Estimates, from a fitted model

For each compound: ML-estimated volume per atom [Å^3]; ML-estimated polycrystalline Young's modulus [GPa]; ML-estimated shear modulus [gigapascals]
HSeBrN3ClO5 = 16.23 17.0 6.6
Sn3Ho3O10F = 12.49 224 90
Ga0.06Co0.94 = 11.34 210 79
Ba5SiS4Cl6 = 29.1 40.7 16
Pr2H = 24.3 55 22
Ba2P2AsO9 = 14.94 71 28
Co5Mn = 11.54 215 80
Lu2TlCoO6 [P21/c] = 11.75 171 66
NaVH2As2O6 = 12.21 65 25
Sn11Mn4 = 21.4 85 32
CaGa2Mn = 19.60 95 39
Sc2PS = 18.12 167 66
V6Mg3B4O24 = 12.52 100 38
HoGeAu0.2N0.8 = 17.13 155 62
Mo5VO17 = 14.18 74 30
SbOI (antimonyl iodide) = 25.4 37.3 15
ZnHCO3 = 9.79 80 31
Hf2NaPH6SeO3 = 12.85 60 24
ZnLa2SrO5 = 14.60 151 60
Mo2LiSr4N7 = 16.32 98 39
BaSm2NiS5 = 22.6 87 35
Ti2Fe6Cu9O22 [P-1] = 10.78 154 57
Bi2Au5Cl21 = 27.8 15.5 5.8
NdLiSr2N2 [P4_2/mnm, No. 136] = 21.9 64 26
Sn3ZnCu2S8 = 20.2 77 30
Bi2TmFO4 = 14.88 109 43
TeH6C2Cl2O = 13.90 13.8 5.4
Mo2KFeO8 = 16.38 46.6 18
PdAl3Er2 = 19.39 147 58
Ta2NaBa3O9 = 14.56 164 67
C23H6F10O2Se2 = 11.99 11.3 4.5
SeNd2Si2 = 23.0 125 51